Surrogate-model predictions

{"formula": "cubic Sc2O3", "sg": "Ia-3", "case": "C at an O site next to a Zr_Sc substitution", "xc": "ML-predicted HSE06", "binding energy at E_F = mid-gap [eV]": 0.09}
{"formula": "C", "sg": "Fd-3m", "case": "extra Be atom between lattice sites adjacent to the N_C substitutional defect", "xc": "ML-estimated HSE06", "binding energy, neutral complex from neutral partners [eV]": 2.61}
{"formula": "alpha-quartz GeO2", "case": "nearest-neighbor pair of Te on the O site and a Hf_Ge substitution", "xc": "surrogate HSE06", "binding energy of the pair in charge state +3 [eV]": 1.19}
{"formula": "Hf0.5Zr0.5O2 in hafnia's polar orthorhombic form, with Hf and Zr in alternate (001) planes", "case": "La on Hf's site next to Sc on Hf's site", "xc": "ML-estimated HSE06", "neutral binding energy [eV]": 1.01}
{"formula": "diamond cubic Si", "sg": "Fd-3m", "case": "Ag on Si's site next to Ga on Si's site", "xc": "estimated HSE06", "energy lowering upon pairing, Ag_Si(+1) + Ga_Si(-1) → Ag_Si–Ga_Si(0) [eV]": 1.16}
{"formula": "InGaZnO4", "sg": "P2/m", "case": "Mg on the In sublattice next to Sb at a site normally held by In, an ordered alloy", "xc": "surrogate HSE06", "Fermi-level-dependent binding energy at mid-gap [eV]": 0.73}
{"formula": "zinc-blende GaAs", "case": "1NN complex of Y occupying one Ga site with one C atom in place of a host As atom", "xc": "estimated HSE06", "Fermi-level-dependent binding energy at mid-gap [eV]": 0.31}
{"formula": "cubic In2O3", "case": "nearest-neighbour configuration of C substituting for In and Ca substituting for In", "xc": "ML-estimated HSE06", "binding energy at E_F = mid-gap [eV]": 0.97}
{"formula": "α-quartz SiO2", "case": "Mg at a site normally held by Si and the As-on-O substitution on neighbouring sites", "xc": "estimated HSE06", "energy released by the reaction As_O(+1) + Mg_Si(+1) → As_O–Mg_Si(+2) [eV]": 6.63}
{"formula": "zinc-blende SiGe", "case": "sodium in place of one silicon atom paired with a missing silicon atom, an ordered alloy", "xc": "ML-estimated HSE06", "binding energy (positive if they attract) (between neutral defects) [eV]": 1.54}
{"formula": "4H-SiC", "case": "single Mg atom replacing Si adjacent to the Cu interstitial", "xc": "ML-estimated HSE06", "defect-pair binding energy for Mg_Si(0) + Cu_i(+1) → Mg_Si–Cu_i(+1) [eV]": 0.92}
{"formula": "diamond-cubic Ge", "sg": "Fd-3m", "case": "Co_i interstitial beside As substituting for Ge", "xc": "ML-predicted HSE06", "binding energy (positive if they attract) (between neutral defects) [eV]": -0.08}